Learned estimates of DFT results for known or invented materials

Calculations on the NiTe2/ML PtTe2 contact with ML-r²SCAN+rVV10 with HSE06 band edges (remark: this method failed a lab check) yield a Schottky barrier to the conduction band of 0.63 eV. Calculations on the Ba0.5Sr0.5Hf0.5Sn0.5O3/KTaO3 interface, strained to PbHf0.75Sn0.25O3 (001) with an ML model of a dielectric-dependent hybrid + SOC (remark: this method failed a lab check) yield a CBM of KTaO3 relative to Ba0.5Sr0.5Hf0.5Sn0.5O3 of -2.61 eV. Calculations on tin diffusing interstitially in SrSnWO6 (P-31c, #163) (ion charge: 2, path: the easiest) with ML-HSE06 on a learned potential's paths yield a migration barrier of 1.16 eV. Calculations on Y3BBi (P21/m) with ML-r²SCAN+rVV10 yield a bulk modulus K of 62 GPa. With ML-HSE06 + SOC, we obtain for the GaSb/InxAl1−xP (x = 0.8125) interface, strained to InP (001) (remark: this method failed a lab check) a CBM of In0.8125Al0.1875P relative to GaSb of -0.30 eV. Calculations on La2CdIn8 (P4/mmm) with ML-DFT (r2SCAN) yield a ħω_p of 4.77 eV. Calculations on Mn3Co4Ge (I4/mmm) with ML-DFT (r2SCAN) yield an estimated E_gap of 0.00 eV. Calculations on Ru3W on amorphous Al2O3 with ML-DFT (r2SCAN) (remark: a learned potential made the glass; this method failed a lab check) yield an effective metal work function of 4.43 eV. Calculations on chlorine at the sulfur position in ordered AgGaSe1.5S0.5 (C2, #5) with ML-hybrid DFT (HSE06) (remark: further charges may be stable) yield a trap level E_t − E_v (-/0) of 1.68 eV. With ML-DD-RSH-CAM, we obtain for fluorine at the selenium position in NaHoSe2 (R-3m, #166) (remark: further charges may be stable; 4f levels left out) a trap level E_t − E_v (0/+) of 3.12 eV. With ML-DFT (r2SCAN), we obtain for the Co/ZnO(10-10) contact a specific interfacial energy of 2.46 J m-2. Calculations on InGaP2(001) (P-4m2) [zincblende (100)] deposited on Gd3BiO3(001) (C2/m) with ML-r²SCAN+rVV10 with HSE06 band edges (remark: 4f levels left out) yield a VBM of InGaP2 relative to Gd3BiO3 of -1.52 eV.